A fitted model's guesses for real and hypothetical materials:

crystal  space group  system  method  lattice thermal conductivity κ_l in the c direction [W/mK]
BaPd(SO4)2  C2/m  at 300 K  ML-r2SCAN  0.85